Estimates for ideal, clean interfaces

{"formula": "Ce(111) on OsO2(101) (rutile structure)", "xc": "surrogate r²SCAN+rVV10", "remark": "this method has passed no lab check, and failed one on pairs that react", "separation work [J/m²]": 4.9}
{"formula": "Li(110) on YOF(0001) (rhombohedral oxyfluoride structure)", "xc": "surrogate r²SCAN+rVV10", "remark": "this method failed a lab check: a work of adhesion's change between two substrates", "separation work [J/m²]": 0.69}